Machine-learning estimates, not calculations

Compound, Functional, Remark, Result
cubic LaPt₂ (110) with an orthorhombic ZrGe₂ (010) overlayer, surrogate r2SCAN+rVV10, -, interface separation energy 2.82 J/m2
film of Pt (111) on N-terminated Ti₃AlN (001) (antiperovskite type), surrogate r2SCAN+rVV10, "this method has passed no lab check, and failed one on pairs that react", work of interfacial separation per unit area 4.47 J/m2
tetragonal Cu₂S (100) with a B2 PrHg (110) overlayer, surrogate r2SCAN+rVV10, this method failed a lab check: work of separation, interface separation energy 1.8 J/m2
cubic CdS (110) with a cubic SrTl (111) overlayer, surrogate r2SCAN+rVV10, this method failed a lab check: work of separation, interface separation energy 1.11 J/m2
orthorhombic Pt₃Ge₂ (100) with a face-centered cubic Au (100) overlayer, surrogate r2SCAN+rVV10, -, interface separation energy 2.64 J/m2
rhombohedral Bi₂GeTe₄ (0001) with a hexagonal WN (101̄2) overlayer, surrogate r2SCAN+rVV10, this method failed a lab check: work of separation, interface separation energy 1.71 J/m2
hexagonal WB₂ (0001) with a tetragonal NbP (103) overlayer, surrogate r2SCAN+rVV10, -, interface separation energy 4.39 J/m2
cubic K₂Pt (110) with a cubic TiRu (110) overlayer, surrogate r2SCAN+rVV10, this method failed a lab check: work of separation, interface separation energy 1.8 J/m2
cubic GaSb (100) with a cubic LaZn (100) overlayer, surrogate r2SCAN+rVV10, this method failed a lab check: work of separation, interface separation energy 2.11 J/m2
orthorhombic Pd₃S (111) with a cubic ZrRu (100) overlayer, surrogate r2SCAN+rVV10, -, interface separation energy 4.75 J/m2
tetragonal K₂HgO₂ (110) with a Co2Si-type Ni₂Ge (001) overlayer, surrogate r2SCAN+rVV10, this method failed a lab check: work of separation, interface separation energy 1.31 J/m2
orthorhombic SrSnO₃ (010) with a full-Heusler Co₂MnSn (100) overlayer, surrogate r2SCAN+rVV10, this method failed a lab check: work of separation, interface separation energy 2.84 J/m2
cubic YB₆ (110) with a hexagonal TaS₂ (0001) overlayer, surrogate r2SCAN+rVV10, -, interface separation energy 1.69 J/m2
rhombohedral LiCoO₂ (101̄4) with a cubic Cu₃NbSe₄ (100) overlayer, surrogate r2SCAN+rVV10, -, interface separation energy 0.85 J/m2
Pnma PbBr2(001) on Pnma SrCaGe(001), surrogate r2SCAN+rVV10, -, interface separation energy 1.35 J/m2
hexagonal Dy (0001) with an orthorhombic Ag₃Sn (001) overlayer, surrogate r2SCAN+rVV10, -, interface separation energy 2.43 J/m2
cubic KZnF₃ (110) with a cubic perovskite RbGeI₃ (100) overlayer, surrogate r2SCAN+rVV10, -, interface separation energy 0.31 J/m2
monoclinic NdSe₂ (102̄) with an orthorhombic CaCl₂ (100) overlayer, surrogate r2SCAN+rVV10, -, interface separation energy 0.69 J/m2
tetragonal CoPt (100) with a fcc Cu (110) overlayer, surrogate r2SCAN+rVV10, -, interface separation energy 3.74 J/m2
cubic LuRh₂ (110) with a tetragonal ZrH₂ (101) overlayer, surrogate r2SCAN+rVV10, -, interface separation energy 3.15 J/m2
tetragonal Mo₅Si₃ (101) with a tetragonal Hf₃Ge₂ (110) overlayer, surrogate r2SCAN+rVV10, -, interface separation energy 4.6 J/m2
Fm-3m ZrN(100) on Pm-3m Cu3Au(100), surrogate r2SCAN+rVV10, -, interface separation energy 2.41 J/m2
film of Ru (0001) on Ti₂N (101) (anti-rutile type), surrogate r2SCAN+rVV10, "this method has passed no lab check, and failed one on pairs that react", work of interfacial separation per unit area 4.13 J/m2
L-Mg₂NF (100) with a tetragonal CuAl₂ (110) overlayer, surrogate r2SCAN+rVV10, this method failed a lab check: work of separation, interface separation energy 1.31 J/m2
P63/mmc Ti(0001) on Imma BaAg2(011), surrogate r2SCAN+rVV10, -, interface separation energy 1.99 J/m2
tetragonal KInTe₂ (110) with an orthorhombic Cr₃C₂ (100) overlayer, surrogate r2SCAN+rVV10, this method failed a lab check: work of separation, interface separation energy 1.99 J/m2
polar orthorhombic ZrO₂ (100) with an antifluorite K₂S (110) overlayer, surrogate r2SCAN+rVV10, -, interface separation energy 0.83 J/m2
monoclinic Sc₂Si₂O₇ (110) with a cubic NbC (100) overlayer, surrogate r2SCAN+rVV10, this method failed a lab check: work of separation, interface separation energy 1.3 J/m2
orthorhombic AgCuS (010) with a C49 HfGe₂ (021) overlayer, surrogate r2SCAN+rVV10, this method failed a lab check: work of separation, interface separation energy 1.45 J/m2
rhombohedral LiRhO₂ (101̄4) with a monoclinic SrGa₄O₇ (100) overlayer, surrogate r2SCAN+rVV10, -, interface separation energy 2.11 J/m2
trigonal Ni₂In₃ (101̄0) with a CdI2-type PdTe₂ (0001) overlayer, surrogate r2SCAN+rVV10, -, interface separation energy 1.44 J/m2
tetragonal AgGaSe₂ (110) with a hexagonal Ti (101̄1) overlayer, surrogate r2SCAN+rVV10, this method failed a lab check: work of separation, interface separation energy 2.88 J/m2